Rough figures, taken from calculations and perturbed at random

When a beryllium atom at an interstitial site beside an Al_Ga substitution in wurtzite GaN is calculated with approximate HSE06, the pair binding energy for a Fermi level at the valence band's top is 0.22 eV.

When a vacancy left by a missing Ga atom with the Be-on-Ga substitution as its nearest neighbour in beta-Ga2O3 (C2/m) is calculated with approximate HSE06 (remark: Be_Ga–v_Ga(+1) can rearrange into a lower defect; a lower state of Be_Ga–v_Ga(+1) may be missing; Be_Ga–v_Ga can rearrange into a lower defect; v_Ga(+1) can rearrange into a lower defect; the host may rearrange around v_Ga(+1); v_Ga can rearrange into a lower defect), the binding energy (positive if they attract) (Be_Ga(0) + v_Ga(+1) → Be_Ga–v_Ga(+1)) is 0.44 eV.

When an oxygen vacancy beside substitutional niobium on the zirconium sublattice in monoclinic ZrO2 is calculated with approximate HSE06, the binding energy (Fermi level at the host's own trapped hole's level) is -0.09 eV.

We ran approximate HSE06 on calcium on the hafnium site next to lutetium in place of one hafnium atom in monoclinic HfO2 (remark: the host may rearrange around Ca_Hf–Lu_Hf(+2); the host may rearrange around Ca_Hf(0)) and found that its complex binding energy with E_F at the host's own trapped hole's level is 0.81 eV.

When substitutional Si on the Zn site directly beside a single Si atom replacing Zn in wurtzite ZnO is calculated with approximate HSE06 (remark: Si_Zn–Si_Zn(+4) may not be converged), the binding energy when E_F lies at the conduction band's bottom is -2.18 eV.

We ran approximate HSE06 on Mg on Hf's site next to Y on Hf's site in HfZrO4 (Pc) (an ordered alloy) (remark: Mg_Hf–Y_Hf can rearrange into a lower defect; the host may rearrange around Mg_Hf(0)) and found that its reaction energy gain for Mg_Hf(0) + Y_Hf(-1) → Mg_Hf–Y_Hf(-1) is 0.79 eV.